# Machine-learning estimates for possibly hypothetical materials (not simulated directly)

ML-r2SCAN+rVV10 gives a-In0.68Sn0.23Ti0.09O1.66 (remark: a learned potential made the glass) a density of 6.59 g/cm³.
an ML model of the study of adsorption in HSE06 (starting from r2SCAN's structures) gives a (121)-oriented Y3MnFe15Ni14 surface (#1) an adsorption energy of C by HSE06 of 1.73 eV.
ML-r2SCAN+rVV10 predicts that a-Lu0.56Sr0.23Si0.21O1.49 (remark: a learned potential made the glass) has a Young's modulus of 89 GPa.
ML-DFT-r2SCAN gives a (001)-oriented Ti4WN4 surface (#87) an adsorption energy of F by r2SCAN of -1.77 eV.
ML-DFT-r2SCAN predicts that Sc6PdSn2 (#189) has a predicted band gap of 0.00 eV.
ML-HSE06 + spin-orbit coupling predicts that In0.5Ga0.5P/Al0.375Ga0.625As0.25P0.75 grown on GaAs0.25P0.75(001) (remark: this method failed a lab check) has a hole barrier from the first layer into the second of 0.21 eV.
ML-DD-RSH-CAM predicts that the gold self-interstitial in SrAu2S2 (#141) (remark: further charges may be stable) has a transition level above valence band (+1/0) of 2.16 eV.
ML-r2SCAN with hybrid band edges predicts that 4H-SiC with an amorphous Ba0.9Ga0.1O1.05 overlayer (remark: a learned potential made the glass; this method failed a lab check) has an electron barrier of -0.37 eV.
ML-r2SCAN+rVV10 gives a (100)-oriented MgPt2 surface (#227) a work function of 4.53 eV.
ML-DFT-r2SCAN predicts that the Al host with Cd solute at T = 850 K has a free energy of segregation to grain boundaries of -0.37 eV.
ML-DFT-r2SCAN gives a (001)-oriented Hf2CuAu3 surface (#129) a work function of 4.80 eV.
ML-DFT-r2SCAN gives NdGd7Mo12O48 (Cm) (remark: 4f levels left out) a predicted band gap of 4.10 eV.
ML-r2SCAN+rVV10 predicts that RuAl(110) on NiGe(210) (MnP structure) (remark: this method failed a lab check) has a work of separation of 3.04 J/m².
ML-DFT-r2SCAN predicts that a (10-10)-oriented Ta2CSb surface (#194) has a work function of 4.08 eV.
ML-r2SCAN+rVV10 predicts that a (100)-oriented KI4 surface (#14) has a surface energy of 0.16 J/m2.
ML-DFT-r2SCAN gives Co0.5Ta0.12Ti0.06P0.32 metallic glass (remark: a learned potential made the glass; the modulus is about 15% above a fully relaxed glass's) a Young's modulus of 184 GPa.